# Learned estimates of DFT results for possibly hypothetical materials

| compound | symmetry | system | method | remark | result |
|---|---|---|---|---|---|
| Ni2MnSi | Fm-3m | (110) surface | an ML model of the study of adsorption in HSE06+D4 (starting from r2SCAN+rVV10's structures) | - | HSE06+D4 adsorption energy of oxygen -0.43 eV |
| BAs (110) [F-43m]/C (110) [Fd-3m] stack | - | - | ML-r2SCAN+rVV10 with HSE06 band edges | - | valence band offset ΔEv (positive if lower in C) 0.73 eV |
| bilayer NbTe4I | - | - | ML-r2SCAN+rVV10 | this method failed a lab check | work of separation 0.284 J/m^2 |
| amorphous zinc gallium zirconium oxide (Zn0.39Ga0.36Zr0.25O1.43) | - | - | ML-r2SCAN+rVV10 | a learned potential made the glass | Young modulus 107 GPa |
| amorphous SiO2/HfO2 with an oxide layer of 75% Be and 25% Bi | - | - | ML-DFT-r2SCAN | a learned potential made the glass; this method failed a lab check; the HfO2 is largely crystalline | threshold voltage shift ΔVth -0.178 V |
| Cu2CdSiSe4 | I-42m, tetragonal | - | ML-DFT-r2SCAN | - | ε_inf 8.5 |
| RaNH | I4mm | (102) surface | ML-DFT-r2SCAN | - | specific surface energy 0.35 J/m^2 |
| PtIn6Ga2O8 | Fm-3m, cubic | - | ML-DFT-r2SCAN | - | effective mass of electrons 0.170 m_0 |
| PdSn/F-terminated diamond (100) metal-semiconductor junction | - | - | ML-DFT-r2SCAN | - | energy per unit interface area -3.04 J/m^2 |
| ordered CuTe0.5S1.5(010) surface | Cc, monoclinic | - | ML-r2SCAN+rVV10 | - | specific surface energy 0.42 J/m^2 |
| Mg4V2AgP2O12 | P2, monoclinic | - | ML-r2SCAN+U | - | αV/3 at 300 K 7.2 ppm/°C |
| amorphous zirconium silicon lanthanum oxide (Zr0.35Si0.34La0.31O1.845) | - | - | ML-r2SCAN+rVV10 | a learned potential made the glass | Young modulus 92 GPa |
| FeTi4S8(20-1) surface | C2/m, monoclinic | - | ML-DFT-r2SCAN | - | adsorption energy of H2O calculated with the r²SCAN functional -0.80 eV |
| CuScSnSe3 | Pnma, orthorhombic | - | ML-DFT-r2SCAN | - | formation energy -0.99 eV/atom |
| Hf3Ta3N | Fd-3m, cubic | - | ML-DFT-r2SCAN | - | predicted energy band gap 0.00 eV |
| NbSi2Ni3Pd3 | Pmmm, orthorhombic | - | ML-DFT-r2SCAN | - | modulus of elasticity in shear 75 GPa |